Machine-learning estimates, not calculations

[ML-estimated HSE06] diamond, S on C's site next to interstitial Co (remark: shallow levels aren't counted): depth of the +3/+2 level below the CBM = 4.66 eV
[surrogate HSE06] β-Si3N4, Ca_Si-P_N complex (remark: shallow levels aren't counted): depth of the -1/-2 level below the CBM = 2.78 eV
[estimated HSE06] cubic Sc2O3 (Ia-3), single F atom replacing O in the first coordination shell of the Ga_Sc substitutional defect (remark: shallow levels aren't counted): transition level below conduction band (+1/-1) = 0.87 eV
[surrogate HSE06] zinc-blende GaP (F-43m), C substituting for Ga next to Li in place of one Ga atom (remark: shallow levels aren't counted): CBM-referenced depth of ε(0/-1) = 1.87 eV